Output of a DFT surrogate for known or invented materials (not calculations):

Pbcn CaNb2O6(010) on I4/mmm Pr2O2Te(103) / ML-r2SCAN+rVV10 with HSE06 band edges (remark: 4f levels left out) / valence offset (film less substrate): -3.5 eV
melt-quenched amorphous Sr23.2Si21.4O34.4N21.1 / ML-DFT-r2SCAN (remark: a learned potential made the glass) / formation energy: -2.4 eV/atom
trigonal Nd3VS2 (space group P-3m1), sulfur vacancy (v_S) diffusion, path: the easiest / ML-r2SCAN on a learned potential's paths / migration barrier: 2.4 eV
GaAs/In0.3125Al0.6875As0.875P0.125 on In0.375Al0.625As(001) / ML-HSE06 + SOC (remark: this method failed a lab check) / hole barrier from the first layer into the second: 0.5 eV
melt-quenched amorphous Si30.9Y3.8O60.7N4.6 / ML-DFT-HSE06 (remark: a learned potential made the glass) / estimated gap with tail states: 5.2 eV
Fm-3m SrF2(110) on Fd-3m Si(100) / ML-r2SCAN+rVV10 (remark: this method failed a lab check) / work of separation: 0.7 J/m²
H solute in hcp Co at 850 K / ML-DFT-r2SCAN / free energy of segregation to grain boundaries: -0.2 eV
GeSe(100)/GaSb(110) interface / ML-r2SCAN+rVV10 with HSE06 band edges / valence offset (film less substrate): -0.4 eV
melt-quenched amorphous silver-tellurium (9 at.% Ag and 91 at.% Te) / ML-r2SCAN+rVV10 (remark: a learned potential made the glass) / Young's modulus: 24 GPa
AlGaAs2(001) [zincblende (100)]/B(10-11) interface / ML-r2SCAN+rVV10 with HSE06 band edges / valence offset (film less substrate): -0.5 eV
Ni with Sr in solid solution (600 K) / ML-DFT-r2SCAN / free energy of segregation to grain boundaries: -2.2 eV
Fm-3m Cu(110) on Fm-3m MgO(100) / ML-r2SCAN+rVV10 with HSE06 band edges (remark: this method failed a lab check) / electron barrier: 3.1 eV
trigonal La2O3(0001)/Gd3NbO7(010) interface / ML-r2SCAN+rVV10 with HSE06 band edges (remark: 4f levels left out) / valence offset (film less substrate): -0.5 eV
Ta2Co–InGaP2(110) interface / ML-DFT-r2SCAN / interface energy: 0.5 J/m²
TiAl3(112) on a ZrSiO4(100) substrate / ML-r2SCAN+rVV10 with HSE06 band edges (remark: this method failed a lab check) / electron barrier: 1.6 eV
orthorhombic NaMgWN3 (space group Pca21) / ML-DFT-r2SCAN / shear modulus: 39 GPa
RbTbSe2(0001)/CuInSe2(110) interface / ML-r2SCAN+rVV10 with HSE06 band edges (remark: 4f levels left out) / valence offset (film less substrate): 0.9 eV
(10-11)-oriented hexagonal Mo3N surface (space group P6322) / ML-DFT-r2SCAN / adsorption energy of H by r2SCAN: -1.0 eV
(321)-oriented cubic V7W surface (space group Im-3m) / ML-DFT-r2SCAN / surface energy: 2.9 J/m2
monoclinic ScAl3N4 (space group Cm), copper substitutional on aluminum, under the most favorable growth conditions for the defect / ML-r2SCAN with HSE06 band edges (remark: further charges may be stable) / formation energy with Fermi level in mid gap: 3.0 eV
tetragonal Be2AgBPdBr10 (space group I-4) / ML-r2SCAN+rVV10 / bulk modulus: 14 GPa
amorphous Al51Ta24Si18La7 oxide / an ML model of a learned potential / density: 4.4 g/cm³
C8H10Br2N6Zn (space group P-1) / ML-DFT-HSE06 / electronic permittivity: 2.8
cubic Sr2In9Fe4P3C7 (space group F-43m) / ML-DFT-r2SCAN / formation energy: 0.0 eV/atom